Estimates, from a fitted model

# ML-estimated modulus of compression [GPa]; ML-estimated shear modulus [gigapascals]; ML-estimated highest Γ-point phonon frequency [cm-1]
TiN₀.₅₈₈C₀.₃₉₂ | 280, 197, 656
BaMnSe₃ | 41, 18.2, 248
Al₁₅Si₄ | 80, 32.9, 351
BaDy₂Al₂O₇ | 160, 96, 756
Y₆Sc₂PRu₂ | 69, 33.5, 299
DyMnN₃ | 160, 88, 872
indium monoxide | 90, 28.6, 505
LuMoC₂ | 220, 135, 798
MnMoFe | 210, 95, 316
YTiTe₀.₃O₂.₇ | 140, 60, 642
RbZnF₄ | 40, 17.9, 475
TiGeO₃ | 33, 33.0, 739
Tb₃S | 63, 32.4, 237
AlSeO | 60, 35.4, 733
EuTb₂O₄ | 120, 61, 544
V₂InC | 170, 97, 650
MnFePO | 120, 76, 556
Al₂CrGaP₅ | 90, 57, 472
MgNb₂C | 150, 87, 631
LaGaAu2 | 90, 22.3, 156
TmFO | 140, 74, 540
ordered Zr₀.₇₅Ti₀.₂₅Al₂ | 110, 85, 369
LaGaSi | 80, 55, 365
ZnS₄O₁₃ | 26, 16.1, 1423
Ga₀.₉₇La₀.₀₃ | 65, 31.4, 243
Eu₃B₂Pd₇ | 120, 39.3, 408
orthorhombic Mn₃Pb (Cmcm) | 57, 36.0, 219
KIn(SiO₃)₂ | 90, 50.1, 1060
GdCo0.8Fe0.2O3 | 180, 80, 679
Sr₂GaBrN₂ | 63, 31.8, 728
CeTi2P2 | 100, 67, 372
ScAsO4 | 170, 75, 914